These calculated values have been blurred a little, so none is exact

| formula | case | method | remark | pair binding energy at total charge -3 [eV] |
|---|---|---|---|---|
| β-Si3N4 | first-neighbour pair formed by the Hf_Si substitutional defect and substitutional P on the Si site | approximate HSE06 | some electrons of Hf_Si(-2) may be the host's own | 1.35 |